Approximate values: calculated results with some random noise added.

With the approximate r²SCAN with HSE06 band edges functional, the n-type Schottky barrier for InBi on 6H-SiC(000-1) (remark: this method failed its lab check) works out to 2.05 eV.
For a vacancy–magnesium defect pair (v_O–Mg_In) in c-In2O3 (remark: the host may rearrange around Mg_In(+1)), the binding energy for Fermi level at the host's own trapped hole's level (energy released on pairing) at the approximate DFT-HSE06 level of theory is about -0.1 eV.
Q: What is the approximate DFT-r2SCAN migration barrier height along [0 0 1] for Be_i migration in TiO2 (P42/mnm, rutile, +2 charge state)? A: about 0.2 eV.
Within approximate DFT-r2SCAN, the metastable (+1/0) level relative to the valence band maximum for hydrogen in an interstitial position (H_i) in hexagonal BN comes to 3.5 eV.
At the approximate r²SCAN+rVV10 with HSE06 band edges level, the valence-band edge of the film above that of the substrate for a film of trigonal SrMg2As2(10-11) on zinc-blende BN(110) is 3.61 eV.
For the Li interstitial at the interface between Ge and the Si(110) substrate (1.59×10¹⁴ atoms/cm²), we find the approximate DFT-HSE06 interface segregation energy E_seg with respect to bulk Ge to be 0.06 eV.
Note that the approximate PBE0 binding energy for La_Zr^{-1} + Ta_Hf^{-3} → (La_Zr-Ta_Hf)^{-4} (energy released on pairing) for La on Zr's site next to Ta on Hf's site in HfZrO4 (Pc, an ordered alloy) (remark: some electrons of La_Zr–Ta_Hf(-4) may be the host's own; some electrons of Ta_Hf(-3) may be the host's own) is -0.45 eV.
Approximate r²SCAN (VASP, unrelaxed, cells: 4, k points: 2) puts the segregation energy relative to the bulk for the As-doped a-Ti0.33(Si,Ge)0.67/Si0.5Ge0.5 contact (sample 2, dopant on Ge site 5 of the film, next to 5 Ti, 1 Ge and 1 Si) at about -1.1 eV.
The approximate r²SCAN+rVV10 with HSE06 band edges result for the n-type Schottky barrier of the Cd(10-10)–monolayer Bi2Te3 interface (remark: this method failed a lab check: a barrier's change between two contacts, against spectra) is about -0.8 eV.
For reference, the approximate DFT-HSE06 binding energy for neutral pair from neutral constituents (energy released on pairing) for a hydrogen–hydrogen defect pair (H_i–H_i) in tetragonal SnO is 1.27 eV.
Note on Pd migration by the vacancy mechanism in W (Im-3m, bcc, on W's site, paired with a vacancy of W): diffusion activation energy with approximate DFT-r2SCAN is 5.28 eV.
